Calculated results with some random noise added

compound, symmetry, system, method, remark, result
Ge, Fd-3m, "Sn migration by the vacancy mechanism, diamond-cubic, on Ge's site, paired with a vacancy of Ge, charge -1, unpaired electrons: 1", approximate HSE06, "At the lowest form or the saddle a carrier is only weakly bound, and spreads over much of the supercell; The program warned of excitonic_instability at the lowest form or on the highest hop, so an electronic state may not be the lowest", migration barrier (in all three dimensions) 1.22 eV
4H-SiC, -, substitutional Se on the Si sublattice diffusing with a Si vacancy in charge state -2, approximate HSE06, -, rate-limiting migration barrier (within the (0 0 1) plane) 5.5 eV
zinc-blende ZnS, -, Mg interstitial [+2], approximate HSE06, -, diffusion barrier (in all three dimensions) 1.05 eV
ZrSiO4, I41/amd, "substitutional S on the O sublattice diffusing with a O vacancy in the +2 charge state, zircon-type", approximate r2SCAN, -, migration barrier (in all three dimensions) 1.8 eV
GaAs, F-43m, "interstitial Pt diffusion, zinc-blende, charge 0", approximate r2SCAN, -, energy barrier for diffusion (excluding formation) (in all three dimensions) 0.57 eV
CoSi2, -, "substitutional Ru on the Co sublattice diffusing with a Co vacancy, fluorite-type", approximate r2SCAN, -, kinetic barrier to long-range diffusion (in all three dimensions) 2.43 eV
CdTe, F-43m, "interstitial Ru with charge 0, zinc-blende, unpaired electrons: 2", approximate r2SCAN, "The search reached its limit of time before it had tried every likely hop, so a lower path is likelier than usual", long-range migration barrier (in all three dimensions) 0.46 eV
litharge-type SnO, -, Hf interstitial in the +2 charge state, approximate HSE06, "r2SCAN's barrier changed by +0.37 eV from the smaller supercell to the larger, so it may not be converged in the cell's size; In r2SCAN a form with the displaced host atom further from the guest, or the host further rearranged, lies up to 0.5 eV below the lowest compact form", migration barrier (within the (0 0 1) plane) 2.55 eV
C, Fd-3m, "interstitial Ar diffusion, diamond-cubic, charge 0", approximate HSE06, At the highest saddle the closed shell isn't the lowest electronic state, activation energy for migration (in all three dimensions) 3.24 eV
GaSb, F-43m, "B_Ga bound to a nearest-neighbour Ga vacancy in charge state -3, zinc-blende", approximate r2SCAN, -, kinetic barrier to long-range diffusion (in all three dimensions) 2.46 eV
InP, -, "Sn_In with a neighbouring V_In in the -2 charge state, zinc-blende", approximate HSE06, -, rate-limiting migration barrier (in all three dimensions) 2.08 eV
SiO2, P3221, "H migration by the interstitial mechanism, α-quartz, charge -1", approximate r2SCAN, -, migration barrier (along [0 0 1]) 1.02 eV